Estimated by a model fitted to DFT

ML-HSE06 predicts that a nearest-neighbor pair of Re at a Hf site and La on the Hf site in HfSiO4 [I41/amd] (remark: shallow levels aren't counted) has a ε(-2/-3) − E_V of 6.42 eV.
ML-r2SCAN predicts that Zr(i)^+1 in bulk 2H-WSe2 has a migration energy of 1.86 eV.
ML-estimated HSE06 gives a complex of a Fe_Ga substitution and interstitial F in InGaZnO4 [P2/m] (an ordered alloy) (remark: shallow levels aren't counted) a +1/0 level below the conduction band minimum of 2.67 eV.
surrogate HSE06 gives the O_C-Na_i complex in cubic diamond (C) a binding energy of the pair in charge state +1 of 1.48 eV.